Machine-learning estimates, not calculations

We ran estimated r2SCAN+rVV10 on GeS(100) deposited on Rb2O(110) and found that its work of separation (WoS) is 0.79 J/m2.